Neural-network predictions

With ML-r²SCAN, we obtain for TaZr on amorphous Al2O3 (remark: a learned potential made the glass) a work of adhesion Wad for rigid separation of 3.48 J/m2.
With ML-r²SCAN, we obtain for a crystalline NbTaN₂/a-HfSiO₄ stack (remark: a learned potential made the glass) a work of adhesion Wad for rigid separation of 0.75 J/m2.
Calculations on a crystalline MoTiC₂/a-Al₂O₃ stack with ML-r²SCAN (remark: a learned potential made the glass) yield a work of adhesion Wad for rigid separation of 0.94 J/m2.
With ML-r²SCAN, we obtain for a PbSn/a-Al₂O₃ stack (remark: a learned potential made the glass) a work of adhesion Wad for rigid separation of 0.31 J/m2.
Calculations on crystalline NiW on amorphous Al2O3 with 2 O/nm² between them with ML-r²SCAN (remark: a learned potential made the glass) yield a work of adhesion Wad for rigid separation of 2.30 J/m2.
Calculations on a BiRe/a-SiO₂ stack with ML-r²SCAN (remark: a learned potential made the glass) yield a work of adhesion Wad for rigid separation of 0.05 J/m2.
Calculations on crystalline Ti3GaN4 on amorphous Al2O3 with 2 O/nm² between them with ML-r²SCAN (remark: a learned potential made the glass) yield a work of adhesion Wad for rigid separation of 2.78 J/m2.
Calculations on a BaSi₃/a-Al₂O₃ stack with ML-r²SCAN (remark: a learned potential made the glass) yield a work of adhesion Wad for rigid separation of 1.25 J/m2.
Calculations on a V₃Si/a-HfSiO₄ stack with ML-r²SCAN (remark: a learned potential made the glass) yield a work of adhesion Wad for rigid separation of 1.61 J/m2.
With ML-r²SCAN, we obtain for a crystalline NbIr/a-HfSiO₄ stack (remark: a learned potential made the glass) a work of adhesion Wad for rigid separation of 2.52 J/m2.
With ML-r²SCAN, we obtain for a crystalline Ag₃Ta/a-HfO₂ stack (remark: a learned potential made the glass) a work of adhesion Wad for rigid separation of 1.82 J/m2.
With ML-r²SCAN, we obtain for a Cr₃W/a-Al₂O₃ stack (remark: a learned potential made the glass) a work of adhesion Wad for rigid separation of 2.58 J/m2.